Machine-learning estimates, not calculations

[ML-hybrid DFT (HSE06)] α-quartz SiO2, Y replacing Si next to the Si vacancy (remark: shallow levels aren't counted): (+1/0) charge transition level above the VBM = 1.35 eV
[ML-estimated hybrid DFT (HSE06)] wurtzite AlN (P63mc), Li on Al's site next to Nb on Al's site (remark: shallow levels aren't counted): (+1/0) charge transition level above the VBM = 0.88 eV
[estimated hybrid DFT (HSE06)] β-SiC, N replacing Si next to interstitial Co (remark: shallow levels aren't counted): (+2/+1) charge transition level above the VBM = 1.12 eV
[ML-predicted hybrid DFT (HSE06)] zinc-blende SiGe, B replacing Ge next to Pt replacing Ge, alloy with ordered site occupancy (remark: shallow levels aren't counted): (0/-1) charge transition level above the VBM = 0.32 eV
[estimated hybrid DFT (HSE06)] c-BN, Br replacing N next to Ga replacing N (remark: shallow levels aren't counted): (+1/0) charge transition level above the VBM = 3.15 eV
[surrogate hybrid DFT (HSE06)] HfZrO4 (Pc, no. 7), Na replacing Hf next to the Zr self-interstitial, alloy with ordered site occupancy (remark: shallow levels aren't counted): (+3/+1) charge transition level above the VBM = 0.81 eV
[ML-hybrid DFT (HSE06)] β-Si3N4 (P63/m), Si on N's site next to interstitial Fe (remark: shallow levels aren't counted): (0/-1) charge transition level above the VBM = 4.11 eV
[ML-predicted hybrid DFT (HSE06)] GaAs, Cl replacing As next to Sn replacing Ga (remark: shallow levels aren't counted): (+1/-1) charge transition level above the VBM = 1.3 eV
[surrogate hybrid DFT (HSE06)] MgO (Fm-3m), interstitial Li next to interstitial Ni (remark: shallow levels aren't counted): (+2/+1) charge transition level above the VBM = 3.61 eV
[ML-hybrid DFT (HSE06)] AlAs, La replacing Al next to interstitial H (remark: shallow levels aren't counted): (+1/-1) charge transition level above the VBM = 1.12 eV
[ML-estimated hybrid DFT (HSE06)] C-type Y2O3, C replacing O next to Ta replacing Y (remark: shallow levels aren't counted): (+4/+3) charge transition level above the VBM = 2.33 eV
[estimated hybrid DFT (HSE06)] o-HfO2 (Pca2_1, no. 29), Nb replacing Hf next to Y replacing Hf (remark: shallow levels aren't counted): (-4/-5) charge transition level above the VBM = 5.95 eV
[ML-estimated hybrid DFT (HSE06)] 2H-WSe2 (P6_3/mmc, no. 194), N replacing Se next to Si replacing Se (remark: shallow levels aren't counted): (+1/0) charge transition level above the VBM = 0.02 eV
[ML-predicted hybrid DFT (HSE06)] hexagonal La2O3, In replacing La next to Si replacing La (remark: shallow levels aren't counted): (-1/-3) charge transition level above the VBM = 4.77 eV